Approximate values: calculated results with some random noise added.

The entry for the interface of Si₀.₇₅Ge₀.₂₅ grown on (001) silicon (remark: the alloy is an ordered stand-in) records the approximate r²SCAN band offset VBM(Si₀.₇₅Ge₀.₂₅) − VBM(Si) as about 0.0 eV.
The approximate HSE band offset VBM(In₀.₅Ga₀.₅As) − VBM(InP) for the In₀.₅Ga₀.₅As-on-InP(001) heterointerface is 0.4 eV.
Within approximate HSE, the band offset VBM(In₀.₅Ga₀.₅As) − VBM(InP) for the In₀.₅Ga₀.₅As-on-InP(001) heterointerface comes to 0.6 eV.
As for the AlN-on-GaN(0001) heterointerface, the band offset VBM(AlN) − VBM(GaN) with approximate r²SCAN comes out at about -0.5 eV.
For the interface of Si on Si0.75Ge0.25(001) (remark: the alloy is an ordered stand-in), the band offset VBM(Si) − VBM(Si₀.₇₅Ge₀.₂₅) at the approximate HSE level of theory is about -0.14 eV.
The entry for the interface of germanium grown on (111) silicon records the approximate HSE band offset VBM(Ge) − VBM(Si) as about 0.86 eV.
Checked the approximate HSE band offset VBM(AlN) − VBM(GaN) for the interface of AlN on GaN(0001) and got about -0.44 eV.
Approximate HSE | the interface of germanium grown on (110) silicon | band offset VBM(Ge) − VBM(Si) | about 1.07 eV
The band offset VBM(Al₀.₅Ga₀.₅As) − VBM(GaAs) obtained with approximate HSE for the interface of Al0.5Ga0.5As on GaAs(001) is -0.24 eV.
For the band offset VBM(In₀.₂₅Ga₀.₇₅As) − VBM(GaAs) for the In₀.₂₅Ga₀.₇₅As-on-GaAs(001) heterointerface, the approximate HSE value is about 0.29 eV.
Going by approximate HSE, the band offset VBM(GaAs) − VBM(Ge) for the interface of GaAs grown on (110) germanium should be about -0.58 eV.
In this work, the band offset VBM(Si₀.₇₅Ge₀.₂₅) − VBM(Si) for the interface of Si₀.₇₅Ge₀.₂₅ grown on (001) silicon (remark: the alloy is an ordered stand-in) at the approximate HSE level is 0.3 eV.
When the interface of GaAs grown on (110) germanium is treated with approximate r²SCAN, the band offset VBM(GaAs) − VBM(Ge) is about -0.63 eV.
The approximate r²SCAN band offset VBM(Al₀.₂₅Ga₀.₇₅N) − VBM(GaN) for the Al₀.₂₅Ga₀.₇₅N-on-GaN(0001) heterointerface is -0.43 eV.
Modelling the In₀.₂₅Ga₀.₇₅N-on-GaN(0001) heterointerface with approximate r²SCAN, one finds that the band offset VBM(In₀.₂₅Ga₀.₇₅N) − VBM(GaN) is 0.2 eV.
Approximate r²SCAN puts the band offset VBM(In₀.₅Al₀.₅As) − VBM(In₀.₅Ga₀.₅As) for the In₀.₅Al₀.₅As-on-In₀.₅Ga₀.₅As(001) heterointerface at about -0.3 eV.
This section concerns the interface of Si₀.₅Ge₀.₅ grown on (001) silicon (remark: the alloy is an ordered stand-in), whose band offset VBM(Si₀.₅Ge₀.₅) − VBM(Si) in approximate HSE is about 0.36 eV.
The predicted band offset VBM(Al₀.₂₅Ga₀.₇₅As) − VBM(GaAs) for the Al₀.₂₅Ga₀.₇₅As-on-GaAs(001) heterointerface, using approximate HSE, is 0.0 eV.
